MnCdAc₂O₆ (#12)
functional: ML-r2SCAN+U
E(next same-spin CB) − E(lowest CB): 0.5 eV